Neural-network predictions for real and hypothetical materials (not simulated directly):

Compound  Space group  Method  Volume-specific absorption cross-section σ_abs/V of a small sphere in H₂O (700–1350 nm) [μm²/μm³]
AlPd4  Cmmm  ML-DFT (r2SCAN)  4.6
Mg2Ag4Zn3  C2/m  ML-DFT (r2SCAN)  2.6
La4BiTe3  I4/m  ML-r²SCAN+rVV10  19
Y2Fe2C2H  Pmmm  ML-DFT (r2SCAN)  5.9
LiAg11Au4  I4/mmm  ML-DFT (r2SCAN)  0.84
Re3PtAs  Pm-3m  ML-DFT (r2SCAN)  3.5
Bi3Ni  R3m  ML-r²SCAN+rVV10  3.5
Sc6TiSb2  P1  ML-DFT (r2SCAN)  5.8
RhMo2Al3  P4/mmm  ML-DFT (r2SCAN)  4.9
Ca3Cu3Bi7Pd4  P-1  ML-r²SCAN+rVV10  5.7
Ta2WY2  P4/mbm  ML-DFT (r2SCAN)  4.9
Y4Mg5Ni2  P-3  ML-DFT (r2SCAN)  5.3
Ti6SiSe2  P-62m  ML-DFT (r2SCAN)  3.7
UCe  Fm-3m  ML-DFT (r2SCAN)  2.4
La5RhPt4  P4/mmm  ML-DFT (r2SCAN)  7.8
Pd4InAl3  R3  ML-DFT (r2SCAN)  5.4
ZrPdCuSi2  P-1  ML-DFT (r2SCAN)  5.3
Y10Zr9Sc6Al10  R3m  ML-DFT (r2SCAN)  4.8
SrCa4Y3Al8Sn8  P2/m  ML-DFT (r2SCAN)  4.7
YPtGa  Pnma  ML-DFT (r2SCAN)  6.2
Y7Ge3N2  Cmmm  ML-DFT (r2SCAN)  7.8
InPdAl2  Fm-3m  ML-DFT (r2SCAN)  3.4
Sc4MgGe  P4/mcc  ML-DFT (r2SCAN)  6.9
Ca2TiGa5B2  P4/mbm  ML-DFT (r2SCAN)  4.7
Pd8Ga2Rh  Immm  ML-DFT (r2SCAN)  3.6
Ba8In24Cu4Ag3Pt  Fm-3m  ML-DFT (r2SCAN)  3.7
Ba8In2Sn  Immm  ML-DFT (r2SCAN)  6.0
Ti3Al9Zn3CuS22  P-4m2  ML-r²SCAN+rVV10  1.4
La2Au3IrGe4  P-4m2  ML-DFT (r2SCAN)  6.5
CrRu5Al4  I422  ML-DFT (r2SCAN)  5.3
Ba2Pd5Si4  Fmmm  ML-DFT (r2SCAN)  8.3
BaAgZn2Si  P4/mmm  ML-DFT (r2SCAN)  7.4